ML-HSE06 predicts that TiV₄CdO₁₀ in No. 62 has an electronic permittivity of 5.11.